rhombohedral RhNi$_{2}$CoSc$_{4}$ (#166) | ML-r²SCAN | compression modulus 117 GPa